crystal, theory, remark, n-type Schottky barrier height [eV]
RhBi2 on BeTe(001), ML-r2SCAN with HSE06 band edges, this method failed a lab check, 1.98